Neither calculated nor measured, every value below is a machine-learned model's estimate of what the named method would find. Some random noise has been added.

Method: estimated HSE06; property: association energy (energy released on pairing, with all species neutral); structure: Y at a site normally held by B in the first coordination shell of Ag at an interstitial site in zinc-blende BAs; value: about 1.7 eV.
The short answer is that the estimated HSE06 binding energy (cost of moving the two defects far apart, all species neutral) for a complex of Cu substituting for Si and Bi substituting for Si at nearest-neighbour separation in 3C-SiC is about 2.03 eV.
Based on estimated HSE06, the association energy (energy released on pairing, with all species neutral) for monolayer WSe2 containing the Te_Se substitutional defect and S occupying one Se site as nearest neighbours is estimated at 0.4 eV.
With the estimated HSE06 functional, the binding energy for zinc-blende ZnS containing a single W interstitial and interstitial Cr as nearest neighbours (remark: all defects neutral) works out to 3.25 eV.
With estimated HSE06, the neutral-pair binding energy (positive when the pair is more stable than its separate neutral parts) for bixbyite Y2O3 containing vanadium at an interstitial site and Au at an interstitial site as nearest neighbours is 3.3 eV.
Using estimated HSE06, we find that the neutral-pair binding energy for Br on the O sublattice and the Al interstitial in adjacent positions in the SnO2 lattice is -0.5 eV.
Estimated association energy (energy released on pairing, with all species neutral) for the 1NN complex of the Au interstitial with an extra Fe atom between lattice sites in quartz-type GeO2 (estimated HSE06): about 2.1 eV.
With estimated HSE06, the binding energy (cost of moving the two defects far apart, all species neutral) for the nearest-neighbour configuration of the H_O substitutional defect and the Sb_O substitutional defect in wurtzite ZnO is 0.56 eV.
At the estimated HSE06 level, the neutral-pair binding energy (positive when the pair is more stable than its separate neutral parts) for the B interstitial directly beside a single S atom replacing As in zinc-blende BAs is 2.00 eV.
The short answer is that the estimated HSE06 defect-pair binding energy for the first-neighbour pair formed by one Sb atom in place of a host O atom and the Cr-on-Si substitution in α-quartz SiO2 (remark: all defects neutral) is 2.13 eV.
The estimated HSE06 functional places the binding energy (cost of moving the two defects far apart, all species neutral) for a pair of adjacent defects in monolayer MoS2 comprising substitutional Al on the Mo site and a single Cl adatom at 1.5 eV.
In estimated HSE06, the defect-defect binding energy associated with the Cl interstitial and an interstitial Pd atom side by side in wurtzite AlN (remark: all defects neutral) is 3.66 eV.
Q: What is the estimated HSE06 complex binding energy (sum of the two neutral formation energies minus that of the neutral pair) for substitutional Sc on the Ga site next to an empty N lattice site in wurtzite GaN? A: 0.6 eV.
Within estimated HSE06, the binding energy for a complex of an interstitial Mo atom and one Zn atom in an interstitial position at nearest-neighbour separation in β-Ga2O3 (remark: all defects neutral) comes to -0.3 eV.
The binding energy for the C interstitial as a nearest neighbour of the Ga_Cu substitutional defect in Cu2O (Pn-3m) (remark: all defects neutral), according to estimated HSE06, is 0.87 eV.
